Estimates for ideal, clean interfaces

Cu3Al(001) (Pmmn)/Pt2Si(112) (I4/mmm) junction by surrogate r2SCAN+rVV10 -> work of separation 3 J/m2
MnSb(10-10) (P63/mmc)/K2PdCl6(110) (Fm-3m) junction by surrogate r2SCAN+rVV10 (remark: this method failed a lab check: work of separation) -> work of separation 1.1 J/m2
Pm-3m LaMg(100) on P4/mbm KAlF4(001) by surrogate r2SCAN+rVV10 (remark: this method failed a lab check: work of separation) -> work of separation 0.1 J/m2
SrPd5(0001) (P6/mmm)/B6As(0001) (R-3m) junction by surrogate r2SCAN+rVV10 (remark: this method failed a lab check: work of separation) -> work of separation 3.8 J/m2
Zn(0001) (P63/mmc)/VRh3(111) (Pm-3m) junction by surrogate r2SCAN+rVV10 -> work of separation 3.8 J/m2
C2/m Ti8Se3(20-1) on I4/mmm Pt2Si(112) by surrogate r2SCAN+rVV10 -> work of separation 4.3 J/m2
RbLuSe2(0001) (R-3m)/Ag2BaGeS4(100) (I-42m) junction by surrogate r2SCAN+rVV10 -> work of separation 0.3 J/m2
IrF3(10-11) (R-3c)/MgCN2(01-12) (R-3m) junction by surrogate r2SCAN+rVV10 -> work of separation 1 J/m2
Im-3m K(111) on Pm-3m TiRu(111) by surrogate r2SCAN+rVV10 -> work of separation 1.3 J/m2
V3B2(201) (P4/mbm)/Ni3S2(01-12) (R32) junction by surrogate r2SCAN+rVV10 -> work of separation 4.4 J/m2
Cr5B3(101) (I4/mcm)/NiMnSb(110) (F-43m) junction by surrogate r2SCAN+rVV10 -> work of separation 3.7 J/m2
Na(100) (Im-3m)/BaTiO3(100) (P4mm) junction by surrogate r2SCAN+rVV10 (remark: this method failed a lab check: work of separation) -> work of separation 1.5 J/m2